Machine-learning estimates, not calculations

Task: estimate the ML-HSE06 result for Hf on the Si sublattice adjacent to P on the N sublattice in β-Si3N4.
Answer: binding energy (positive if they attract) (Hf_Si(0) + P_N(+2) + h⁺ → Hf_Si–P_N(+3)) 1.3 eV

Task: estimate the estimated HSE06 result for the P_Si-Cr_i complex in 4H-SiC.
Answer: neutral-state association energy 1.08 eV

Q: What does surrogate HSE06 give for a titanium vacancy beside a Si_O substitution in rutile TiO2?
A: The binding energy, neutral complex from neutral partners is 6.69 eV.

Q: What does ML-HSE06 give for Mg on Zr's site next to interstitial Mn in ZrSiO4 [I41/amd]?
A: The binding energy for Mg_Zr(-2) + Mn_i(+2) → Mg_Zr–Mn_i(0) is 2.54 eV.

Task: estimate the surrogate HSE06 result for the Se_Si substitutional defect immediately neighbouring K occupying one Si site in diamond cubic Si [Fd-3m].
Answer: binding energy (positive if they attract) (K_Si(-1) + Se_Si(0) → K_Si–Se_Si(-1)) 2.51 eV

Task: estimate the ML-predicted HSE06 result for substitutional Ge on the Sc sublattice paired with a Cr interstitial in cubic Sc2O3 [Ia-3].
Answer: defect-pair binding energy for Ge_Sc(-1) + Cr_i(+1) → Ge_Sc–Cr_i(0) 1.33 eV

Task: estimate the ML-estimated HSE06 result for one Na atom in an interstitial position directly beside one Te atom in place of a host Ge atom in germanium.
Answer: binding energy at E_F = mid-gap -0.54 eV

Task: estimate the ML-estimated HSE06 result for a complex of an interstitial N atom and a single Mn atom replacing Hf at nearest-neighbour separation in HfZrO4 [Pc] (an ordered alloy).
Answer: binding energy (positive if they attract) (Mn_Hf(-3) + N_i(-1) → Mn_Hf–N_i(-4)) -0.11 eV

Q: What does ML-estimated HSE06 give for the Fe_i defect next to the Fe_Al substitutional defect in wurtzite AlN?
A: The pair binding energy at total charge 0 is 1.42 eV.

Task: estimate the estimated HSE06 result for Ag at a site normally held by W as a nearest neighbour of substitutional C on the Se site in 2H-WSe2 [P63/mmc].
Answer: binding energy (positive if they attract) (Fermi level at mid-gap) 0.54 eV

Task: estimate the estimated HSE06 result for the nearest-neighbour pair of a single B atom replacing In and Mn at an interstitial site in bixbyite In2O3.
Answer: association energy for B_In(0) + Mn_i(+1) → B_In–Mn_i(+1) 1.25 eV

Task: estimate the estimated HSE06 result for the N_i defect and an extra Fe atom between lattice sites on neighbouring sites in cubic BN.
Answer: binding energy of the 0 complex 2.71 eV

Q: What does ML-estimated HSE06 give for the K interstitial in the first coordination shell of substitutional Si on the O site in monoclinic HfO2?
A: The defect-pair binding energy for Si_O(+6) + K_i(+1) → Si_O–K_i(+7) is -0.99 eV.

Task: estimate the surrogate HSE06 result for substitutional Al on the O sublattice next to As substituting for O in α-Al2O3 [R-3c].
Answer: fixed-charge binding energy for Al_O(+5) + As_O(0) → Al_O–As_O(+5) 2.27 eV

Task: estimate the ML-predicted HSE06 result for the first-neighbour pair formed by Ni on the Zn sublattice and substitutional Sb on the Zn site in B4 ZnO.
Answer: fixed-charge binding energy for Ni_Zn(0) + Sb_Zn(+3) → Ni_Zn–Sb_Zn(+3) -0.04 eV

Q: What does ML-HSE06 give for the nearest-neighbour pair of a single Ga interstitial and the S_As substitutional defect in zinc-blende GaAs?
A: The binding energy (positive if they attract) (S_As(+1) + Ga_i(+1) + 2 e⁻ → S_As–Ga_i(0)) is 0.53 eV.